These calculated values have been blurred a little, so none is exact

Q: What does approximate HSE06 give for a nearest-neighbor pair of a missing oxygen atom and an yttrium atom occupying a hafnium site in monoclinic HfO2 in P21/c?
A: The transition level for -1/-2 relative to the VBM is 5.85 eV.